Output of a DFT surrogate for possibly hypothetical materials (not calculations):

According to ML-r2SCAN with HSE06's shift, melt-quenched amorphous (TiO2)0.65(SiO2)0.35 (remark: a learned potential made the glass; this method failed a lab check) has a predicted E_Tauc of 4.31 eV.

At the ML-r2SCAN with HSE06's shift level, amorphous As5S61Al34 (remark: a learned potential made the glass; this method failed a lab check) shows a predicted E_Tauc of 2.86 eV.

At the ML-r2SCAN with HSE06's shift level, melt-quenched amorphous Y26Sc24As29Se21 (remark: a learned potential made the glass; this method failed a lab check) shows a predicted E_Tauc of 2.30 eV.

At the ML-r2SCAN with HSE06's shift level, melt-quenched amorphous (Al2O3)0.44(La2O3)0.284(HfO2)0.276 (remark: a learned potential made the glass; this method failed a lab check) shows a predicted E_Tauc of 5.83 eV.

At the ML-r2SCAN with HSE06's shift level, melt-quenched amorphous (B2O3)0.412(MgO)0.382(WO3)0.147(Ta2O5)0.059 (remark: a learned potential made the glass; this method failed a lab check) shows a predicted E_Tauc of 4.75 eV.

At the ML-r2SCAN with HSE06's shift level, melt-quenched amorphous Ge12Te64Se24 (remark: a learned potential made the glass; this method failed a lab check) shows a predicted E_Tauc of 0.72 eV.

According to ML-r2SCAN with HSE06's shift, melt-quenched amorphous Si0.67Ca0.26Y0.07O1.24N0.31 (remark: a learned potential made the glass; this method failed a lab check) has a predicted E_Tauc of 5.51 eV.

At the ML-r2SCAN with HSE06's shift level, amorphous B35Sr24Y22Al19 oxide (remark: a learned potential made the glass; this method failed a lab check) shows a predicted E_Tauc of 5.98 eV.

At the ML-r2SCAN with HSE06's shift level, amorphous Ta81Ti14Si5 oxide (remark: a learned potential made the glass; this method failed a lab check) shows a predicted E_Tauc of 4.51 eV.

At the ML-r2SCAN with HSE06's shift level, amorphous Si50La45Y5 oxide (remark: a learned potential made the glass; this method failed a lab check) shows a predicted E_Tauc of 6.26 eV.

At the ML-r2SCAN with HSE06's shift level, melt-quenched amorphous (SiO2)0.7(HfO2)0.22(WO3)0.08 (remark: a learned potential made the glass; this method failed a lab check) shows a predicted E_Tauc of 4.96 eV.

According to ML-r2SCAN with HSE06's shift, melt-quenched amorphous (Y2O3)0.205(HfO2)0.373(ZrO2)0.253(TiO2)0.169 (remark: a learned potential made the glass; this method failed a lab check) has a predicted E_Tauc of 4.53 eV.

At the ML-r2SCAN with HSE06's shift level, amorphous Ba50Ti30Ge14Si6 oxide (remark: a learned potential made the glass; this method failed a lab check) shows a predicted E_Tauc of 4.86 eV.

According to ML-r2SCAN with HSE06's shift, melt-quenched amorphous Al0.65Si0.35O0.414N0.841 (remark: a learned potential made the glass; this method failed a lab check) has a predicted E_Tauc of 4.53 eV.

At the ML-r2SCAN with HSE06's shift level, melt-quenched amorphous Nb65Pb11S24 (remark: a learned potential made the glass; this method failed a lab check) shows a predicted E_Tauc of 2.58 eV.

At the ML-r2SCAN with HSE06's shift level, amorphous W69Sb7Se24 (remark: a learned potential made the glass; this method failed a lab check) shows a predicted E_Tauc of 2.32 eV.